Estimates for ideal, clean interfaces

hexagonal Ti (10-10)/orthorhombic FeAl3Si2 (110) stack; ML-estimated r²SCAN+rVV10; W_sep 3.97 J m-2
tetragonal AgGaSe2 (110)/rhombohedral CsICl2 (01-12) stack; ML-estimated r²SCAN+rVV10; W_sep 0.32 J m-2
P-6m2 WC(11-20) on Fm-3m ThSe(100); ML-estimated r²SCAN+rVV10; W_sep 2.72 J m-2
I4/mmm ZrAl3(001) on P63/mmc Nb2AlC(0001); ML-estimated r²SCAN+rVV10; W_sep 4.3 J m-2
tetragonal NbTe4 (111)/cubic Na2Se (111) stack; ML-estimated r²SCAN+rVV10 (remark: this method failed a lab check: work of separation); W_sep 0.28 J m-2
hexagonal ZrB2 (10-11)/tetragonal TeO2 (100) stack; ML-estimated r²SCAN+rVV10 (remark: this method failed a lab check: work of separation); W_sep 1.59 J m-2
I41md NbAs(001) on Fd-3m YRh2(110); ML-estimated r²SCAN+rVV10; W_sep 4.2 J m-2
Sb (0001)/Pd2Si (10−11) interface; ML-estimated r²SCAN+rVV10 (remark: this method has passed no lab check, and failed one on pairs that react); W_sep 1.18 J m-2